Estimates from a network trained on simulations for real and hypothetical materials (not calculations)

At the ML-DFT (r2SCAN) level, Sn dissolved in Al at 700 K shows a grain boundary segregation free energy of -0.66 eV.
At the ML-DFT (r2SCAN) level, Y in Al at 550 K shows a grain boundary segregation free energy of -0.93 eV.
According to ML-DFT (r2SCAN), Se dissolved in Cu at 850 K has a grain boundary segregation free energy of -0.78 eV.
According to ML-DFT (r2SCAN), Al in Rh at 700 K has a grain boundary segregation free energy of -0.17 eV.
According to ML-DFT (r2SCAN), Ir dissolved in Ni at 400 K has a grain boundary segregation free energy of -0.23 eV.
At the ML-DFT (r2SCAN) level, As dissolved in Al at 550 K shows a grain boundary segregation free energy of -0.49 eV.
At the ML-DFT (r2SCAN) level, Bi in Mo at 750 K shows a grain boundary segregation free energy of -1.61 eV.
According to ML-DFT (r2SCAN), Ga in Ag at 500 K has a grain boundary segregation free energy of -0.19 eV.
According to ML-DFT (r2SCAN), Sb dissolved in Cu at 400 K has a grain boundary segregation free energy of -0.75 eV.
According to ML-DFT (r2SCAN), Mn dissolved in Mo at 500 K has a grain boundary segregation free energy of -0.41 eV.
According to ML-DFT (r2SCAN), I in Ni at 800 K has a grain boundary segregation free energy of -1.31 eV.
According to ML-DFT (r2SCAN), As dissolved in Pd at 700 K has a grain boundary segregation free energy of -0.64 eV.